Machine-learning estimates for materials that may not exist

## 4H-SiC with an a-Hf0.6La0.4O1.8 overlayer
ML-r2SCAN with hybrid band edges results
remark: a learned potential made the glass; this method failed a lab check
conduction band offset Ec(insulator) − Ec(semiconductor): 0.61 eV

## InAs with an a-GaO1.29N0.14 overlayer
ML-r2SCAN with hybrid band edges results
remark: a learned potential made the glass; this method failed a lab check
conduction band offset Ec(insulator) − Ec(semiconductor): 1.21 eV

## monolayer MoSe2 with an a-Al0.6Si0.4P1.13 overlayer
ML-r2SCAN with hybrid band edges results
remark: a learned potential made the glass; this method failed a lab check
conduction band offset Ec(insulator) − Ec(semiconductor): 0.75 eV

## GaN with an a-HfMgO3 overlayer
ML-r2SCAN with hybrid band edges results
remark: a learned potential made the glass; this method failed a lab check
conduction band offset Ec(insulator) − Ec(semiconductor): 1.75 eV

## GaAs with an a-ScO1.29N0.14 overlayer
ML-r2SCAN with hybrid band edges results
remark: a learned potential made the glass; this method failed a lab check
conduction band offset Ec(insulator) − Ec(semiconductor): 1.78 eV

## 4H-SiC with an a-B0.9Al0.1O1.5 overlayer
ML-r2SCAN with hybrid band edges results
remark: a learned potential made the glass; this method failed a lab check
conduction band offset Ec(insulator) − Ec(semiconductor): 3.34 eV

## amorphous La0.9Y0.1O1.5 on InP
ML-r2SCAN with hybrid band edges results
remark: a learned potential made the glass; this method failed a lab check
conduction band offset Ec(insulator) − Ec(semiconductor): 2.50 eV

## amorphous P0.6Si0.4O2.3 on 4H-SiC
ML-r2SCAN with hybrid band edges results
remark: a learned potential made the glass; this method failed a lab check
conduction band offset Ec(insulator) − Ec(semiconductor): 4.33 eV

## InGaAs2 with an a-La0.6Y0.4O0.91N0.39 overlayer
ML-r2SCAN with hybrid band edges results
remark: a learned potential made the glass; this method failed a lab check
conduction band offset Ec(insulator) − Ec(semiconductor): 1.72 eV

## SiGe with an a-Si0.6Ga0.4O1.8 overlayer
ML-r2SCAN with hybrid band edges results
remark: a learned potential made the glass; this method failed a lab check
conduction band offset Ec(insulator) − Ec(semiconductor): 1.77 eV

## monolayer WSe2 with an a-Al0.9La0.1O1.5 overlayer
ML-r2SCAN with hybrid band edges results
remark: a learned potential made the glass; this method failed a lab check
conduction band offset Ec(insulator) − Ec(semiconductor): 1.71 eV

## SiGe with an a-Zr0.8Nb0.2O2.1 overlayer
ML-r2SCAN with hybrid band edges results
remark: a learned potential made the glass; this method failed a lab check
conduction band offset Ec(insulator) − Ec(semiconductor): 1.07 eV

## GaAs with an a-La0.8Al0.2O1.5 overlayer
ML-r2SCAN with hybrid band edges results
remark: a learned potential made the glass; this method failed a lab check
conduction band offset Ec(insulator) − Ec(semiconductor): 2.13 eV

## monolayer MoSe2 with an a-Nb0.8Si0.2O1.16N0.29 overlayer
ML-r2SCAN with hybrid band edges results
remark: a learned potential made the glass; this method failed a lab check
conduction band offset Ec(insulator) − Ec(semiconductor): 0.12 eV

## Ge with an a-Sn0.7Nb0.3O2.15 overlayer
ML-r2SCAN with hybrid band edges results
remark: a learned potential made the glass; this method failed a lab check
conduction band offset Ec(insulator) − Ec(semiconductor): 0.25 eV

## In2AsP with an a-Tm0.9Hf0.1O1.55 overlayer
ML-r2SCAN with hybrid band edges results
remark: a learned potential made the glass; this method failed a lab check; 4f levels left out
conduction band offset Ec(insulator) − Ec(semiconductor): 2.82 eV